Neural-network predictions (not first-principles results)

| compound | method | Ec − EF at the interface [eV] |
|---|---|---|
| Ag(001) on ScN(001) (rock salt type) | ML-r2SCAN+rVV10 with HSE06 band edges | -0.1 |
| CuAu(101) on Ca-terminated CaSnO3(010) (orthorhombic perovskite type) | ML-r2SCAN+rVV10 with HSE06 band edges | 1.0 |
| Re(0001) on Hf-ended SrHfO3(010) (orthorhombic perovskite structure) | ML-r2SCAN+rVV10 with HSE06 band edges | 2.4 |
| CuPd(110) on SrSnO3(001) (orthorhombic perovskite type) | ML-r2SCAN+rVV10 with HSE06 band edges | 0.7 |
| Ga(010) on LaInO3(100) (orthorhombic perovskite type) | ML-r2SCAN+rVV10 with HSE06 band edges | 1.1 |
| Co(0001) on TeO2(100) (paratellurite structure) | ML-r2SCAN+rVV10 with HSE06 band edges | 2.0 |
| CuAu(101) on CeO2(111) (fluorite type) | ML-r2SCAN+rVV10 with HSE06 band edges | 0.9 |
| Re(0001) on Na2O(111) (antifluorite type) | ML-r2SCAN+rVV10 with HSE06 band edges | 2.6 |
| W(110) on LiYF4(112) (scheelite type) | ML-r2SCAN+rVV10 with HSE06 band edges | 3.9 |
| NiAl(110) on YF3(010) (β-YF3 type) | ML-r2SCAN+rVV10 with HSE06 band edges | 3.5 |
| Y(0001) on YF3(010) (β-YF3 type) | ML-r2SCAN+rVV10 with HSE06 band edges | 2.6 |
| Nb(110) on CaSnO3(001) (orthorhombic perovskite type) | ML-r2SCAN+rVV10 with HSE06 band edges | 0.1 |